Estimated by a model fitted to DFT

Task: estimate the ML-estimated r2SCAN+rVV10 result for I4/mcm Ta2B(101) on Pm-3m SmRh(100).
Answer: work of separation per unit area 4.7 J m-2

Q: What does ML-estimated r2SCAN+rVV10 give for Cu2GeTe3 (010) grown on K (110)?
A: The work of separation per unit area is 1.6 J m-2.

Task: estimate the ML-estimated r2SCAN+rVV10 result for C2/m Nb6C5(11-1) on I4/mmm TiAl3(001).
Answer: work of separation per unit area 3.5 J m-2

Q: What does ML-estimated r2SCAN+rVV10 give for CoSi2 (110) grown on LaZn (110)?
A: The work of separation per unit area is 3.4 J m-2.

Q: What does ML-estimated r2SCAN+rVV10 give for P4/mmm MnPd(001) on Pm-3m SrMg(110)?
A: The work of separation per unit area is 2.3 J m-2.

Q: What does ML-estimated r2SCAN+rVV10 give for TiB2 (0001) grown on 4H SiC (10-10) (remark: this method failed a lab check: work of separation)?
A: The work of separation per unit area is 4.9 J m-2.

Q: What does ML-estimated r2SCAN+rVV10 give for Ta3B2 (100) grown on Ti9Se2 (010)?
A: The work of separation per unit area is 3 J m-2.

Task: estimate the ML-estimated r2SCAN+rVV10 result for YB12 (110) grown on ThTe (110).
Answer: work of separation per unit area 3.1 J m-2

Q: What does ML-estimated r2SCAN+rVV10 give for P3121 Te(10-10) on I4/mmm Rb2HgO2(001)?
A: The work of separation per unit area is 0.2 J m-2.

Task: estimate the ML-estimated r2SCAN+rVV10 result for Pm-3m HfRu(110) on R3m NiS(02-21).
Answer: work of separation per unit area 3.2 J m-2

Task: estimate the ML-estimated r2SCAN+rVV10 result for Nb(110) on HfGeO4(001) (scheelite structure) (remark: this method failed a lab check: a work of adhesion's change between two substrates).
Answer: interface separation energy 3 J m-2

Task: estimate the ML-estimated r2SCAN+rVV10 result for Ir (001)/YSi (111) (CrB type) (remark: this method has passed no lab check, and failed one on pairs that react).
Answer: interface separation energy 4.5 J m-2